Estimated by a model fitted to DFT

{"compound": "Imma BaAg2(011)/C2/m HgCdO2(11-1)", "method": "estimated r²SCAN+rVV10", "remark": "this method failed a lab check: work of separation", "ideal work of separation (W_sep) [J m⁻²]": 1.2}